| Crystal | Space group | Functional | Reflectivity for light of wavelength 550 nm [%] |
|---|---|---|---|
| P8SnTiTl3V3 | P4, #75 | ML-r²SCAN | 47 |